Surrogate-model predictions

crystal  symmetry  system  theory  remark  result
bixbyite diindium trioxide  -  F_i–S_O  estimated HSE06 hybrid DFT  shallow levels aren't counted  (+5/+3) defect level above the top of the valence band 1.01 eV
BN  F-43m  C on N's site next to Zn on B's site  ML-predicted HSE06 hybrid DFT  shallow levels aren't counted  (+1/0) defect level above the top of the valence band 0.44 eV
cubic scandium sesquioxide  -  Ti_Sc–Sn_Sc  ML-HSE06 hybrid DFT  shallow levels aren't counted  (+2/+1) defect level above the top of the valence band 3.79 eV
4H-SiC  P63mc  interstitial Cl next to interstitial F  ML-estimated HSE06 hybrid DFT  shallow levels aren't counted  (+2/0) defect level above the top of the valence band 0.63 eV